Surrogate-model predictions

A complex of Al replacing a Sn atom and Fe substituting for Sn in rutile SnO2 [P42/mnm] was studied in surrogate HSE06, where its charge-conserving binding energy for Al_Sn(-1) + Fe_Sn(0) → Al_Sn–Fe_Sn(-1) equals 0.06 eV.
A B atom occupying a C site paired with a Ni_i interstitial in diamond was studied in estimated HSE06 (remark: shallow levels aren't counted), where its 0/-1 charge-state transition energy above the VBM equals 3.59 eV.
A complex of germanium on the zinc site and nitrogen at an oxygen site in wurtzite ZnO was studied in estimated HSE06, where its complex binding energy, Ge_Zn(+2) + N_O(-1) → Ge_Zn–N_O(+1) equals 1.9 eV.
Within ML-estimated HSE06, C on Si's site next to Nb on Si's site in alpha-quartz SiO2 [P3221] is found to have a binding energy of the pair in charge state 0 of 0.98 eV.
A complex of Ba on the In site and C in place of one As atom in In0.5Ga0.5As, with In and Ga in alternate (001) planes (the real alloy is mostly random) was studied in surrogate HSE06 (remark: shallow levels aren't counted), where its CBM-referenced depth of ε(-1/-2) equals 0.12 eV.
Hf at an interstitial site paired with a single Sn atom replacing Hf at nearest-neighbour distance in HfO2 [Pca21] was studied in ML-predicted HSE06 (remark: shallow levels aren't counted), where its location of ε(-1/-2) above the valence band edge equals 5.06 eV.
Within surrogate HSE06, C on O's site next to interstitial F in alpha-quartz GeO2 [P3121] is found to have a binding energy associated with C_O(0) + F_i(-1) → C_O–F_i(-1) of 0.82 eV.
Within ML-r2SCAN, the 0 state of mobile interstitial Si in zinc-blende ZnTe is found to have a migration barrier of 0.55 eV.
Within ML-HSE06, substitutional Ag on the Al sublattice next to Fe substituting for Al in w-AlN (remark: shallow levels aren't counted) is found to have a -2/-3 thermodynamic level (from VBM) of 4.51 eV.
The +2 state of interstitial Sr atoms in Sc2O3 (bixbyite) was studied in estimated r2SCAN, where its migration barrier equals 1.9 eV.
A defect pair of O-site N and the vanadium interstitial in β-Ga2O3 [C2/m, monoclinic] was studied in ML-predicted hybrid DFT (HSE06) (remark: shallow levels aren't counted), where its charge-state transition level (2+/4+) referenced to the VBM equals 0.83 eV.
Within ML-estimated HSE06, Te on interstitial sites in the 0 charge state in TiO2 [I41/amd] (anatase) is found to have a diffusion barrier of 1.04 eV.